Hf6Mo4S3O21 [Pbcn]
functional: ML-DFT (r2SCAN)
single-crystal elastic constant C11: 245 GPa

SrPtNi4 [P-6m2]
functional: ML-DFT (r2SCAN)
single-crystal elastic constant C11: 202 GPa

Cu₅Zn₂Ga [I4/mmm, #139]
functional: ML-DFT (r2SCAN)
single-crystal elastic constant C11: 193 GPa

CuCaCoS₄ [Imma, #74]
functional: ML-DFT (r2SCAN)
single-crystal elastic constant C11: 125 GPa

C₅H₁₆Br₂O₉As₂Cd [P2/m, #10]
functional: ML-r2SCAN+rVV10
single-crystal elastic constant C11: 28 GPa

YWB₃ [Cmcm, #63]
functional: ML-DFT (r2SCAN)
single-crystal elastic constant C11: 455 GPa

Mn₂SnO₆ [C2/m, #12]
functional: ML-r2SCAN+U
single-crystal elastic constant C11: 247 GPa

Sc₄Ir₃In [Pm, #6]
functional: ML-DFT (r2SCAN)
single-crystal elastic constant C11: 179 GPa

Sc₂Ti₅Ga₁₁ [I4/mmm, #139]
functional: ML-DFT (r2SCAN)
single-crystal elastic constant C11: 190 GPa

Ti₅Mg₃ [P4/mmm, #123]
functional: ML-DFT (r2SCAN)
single-crystal elastic constant C11: 153 GPa

CsSnPO₄ [Pnma, #62]
functional: ML-r2SCAN+rVV10
single-crystal elastic constant C11: 46 GPa

SrZn₂Bi₆ [P4/mmm, #123]
functional: ML-DFT (r2SCAN)
single-crystal elastic constant C11: 60 GPa

SrIr₂C₂ [Fddd, #70]
functional: ML-DFT (r2SCAN)
single-crystal elastic constant C11: 302 GPa

Cs₄Si₄B₁₂Se₇S₂₁ [P2₁, #4]
functional: ML-DFT (r2SCAN)
single-crystal elastic constant C11: 41 GPa

Pd3Zn2Al [Cmmm]
functional: ML-DFT (r2SCAN)
single-crystal elastic constant C11: 230 GPa

ZnCu₂Al₃ [P4/mmm, #123]
functional: ML-DFT (r2SCAN)
single-crystal elastic constant C11: 138 GPa

AuPo₂F [Cm, #8]
functional: ML-r2SCAN+rVV10
single-crystal elastic constant C11: 58 GPa

Nb₁₁Ni₄B₆ [C2/m, #12]
functional: ML-DFT (r2SCAN)
single-crystal elastic constant C11: 390 GPa

Pr₃TaO₇ [Cmcm, #63]
functional: ML-DFT (r2SCAN)
single-crystal elastic constant C11: 243 GPa

V₂CrRh [P4/mmm, #123]
functional: ML-DFT (r2SCAN)
single-crystal elastic constant C11: 287 GPa

ZrNi₂B₂ [I4/mmm, #139]
functional: ML-DFT (r2SCAN)
single-crystal elastic constant C11: 405 GPa

Zr₄SeO [P6̄m2, #187]
functional: ML-DFT (r2SCAN)
single-crystal elastic constant C11: 227 GPa

Ti₂SnO₆ [P3̄1m, #162]
functional: ML-r2SCAN+U
single-crystal elastic constant C11: 395 GPa

La9SSn2 [P4/mmm]
functional: ML-DFT (r2SCAN)
single-crystal elastic constant C11: 70 GPa